ML estimates for real and hypothetical materials:

Q: What does ML-DFT-r2SCAN give for Ba3RaCa3MgO8 [Pnma, No. 62] (temperature: 300 K)?
A: The κL along c is 1.8 W/(m K).

Q: What does ML-DFT-r2SCAN give for Li2HoF5 [Pnma] (at 300 K)?
A: The κL along c is 2.3 W/(m K).

Q: What does ML-r²SCAN+rVV10 give for Na3AlAs2 [C2/c] (at 300 K)?
A: The κL along c is 1.2 W/(m K).

Task: estimate the ML-DFT-r2SCAN result for monoclinic ytterbium oxyhydroxide (temperature: 300 K).
Answer: κL along c 6 W/(m K)